Machine-learning estimates, not calculations

According to surrogate HSE06, the Sn_In-Y_Ga pair in crystalline InGaZnO4, with Ga and Zn ordered in rows has an association energy for Sn_In(+1) + Y_Ga(0) → Sn_In–Y_Ga(+1) of 0.04 eV.
According to estimated HSE06, F on O's site next to interstitial vanadium (V, which isn't a vacancy) in wurtzite BeO (P63mc) (remark: shallow levels aren't counted) has an ε(1+/0) − E_v of 6.38 eV.
At the estimated HSE06 level, Cd replacing a Zr atom next to an In_Zr substitution in monoclinic ZrO2 (P21/c) (remark: shallow levels aren't counted) shows a distance of the -1/-3 level below the conduction band of 3.66 eV.
According to surrogate HSE06, F at an O site beside C on the O site in tetragonal SrTiO3 (remark: shallow levels aren't counted) has an energy of the +7/+5 transition above the valence band top of 1.73 eV.
At the ML-predicted HSE06 level, Ga on O's site next to interstitial N in alpha-quartz SiO2 (P3221) (remark: shallow levels aren't counted) shows a location of ε(0/-1) above the valence band edge of 5.85 eV.
At the ML-predicted HSE06 level, Mg occupying one W site next to the Sn_W substitutional defect in bulk 2H-WSe2 (remark: shallow levels aren't counted) shows a ε(0/-1) − E_V of 0.41 eV.
According to ML-HSE06, Ca on Si's site next to a vacancy of Si in β-Si3N4 (remark: shallow levels aren't counted) has a -5/-6 thermodynamic level (from VBM) of 4.21 eV.
According to estimated HSE06, Zn on Al's site next to Zr on Al's site in wurtzite AlN has a fixed-charge binding energy (q = -1) of 0.18 eV.
According to ML-predicted HSE06, the In monovacancy and substitutional B on the In site on neighbouring sites in zinc-blende InP (F-43m) (remark: shallow levels aren't counted) has a E_C − ε(0/-1) of 0.77 eV.
According to ML-estimated HSE06, Sb on Ga's site next to interstitial Li in zinc-blende GaAs (remark: shallow levels aren't counted) has a transition level for +3/+1 relative to the VBM of 1.04 eV.
According to estimated r2SCAN, interstitially diffusing Pd with charge +4 in TiO2 (I41/amd) (anatase) has a migration barrier of 1.68 eV.
At the estimated r2SCAN level, Cr_i with charge 0 in ZnSe (F-43m) (zinc-blende) shows a migration barrier of 0.59 eV.
According to ML-estimated HSE06, substitutional Zn on the C site adjacent to one O atom in place of a host C atom in diamond has a binding energy evaluated at mid-gap of 5.29 eV.
At the surrogate HSE06 level, the nearest-neighbour configuration of In at a site normally held by O and the Li-on-In substitution in bixbyite In2O3 (Ia-3) shows a binding energy (positive if they attract) (In_O(+5) + Li_In(-1) → In_O–Li_In(+4)) of 5.14 eV.
According to ML-HSE06, the B_N-La_B complex in hexagonal BN has a binding energy for B_N(-2) + La_B(0) → B_N–La_B(-2) of 1.31 eV.
According to ML-HSE06, Mg migration by the vacancy mechanism in Ge (Fd-3m) (diamond-cubic, on Ge's site, paired with a vacancy of Ge, charge -4) has a migration barrier of 1.51 eV.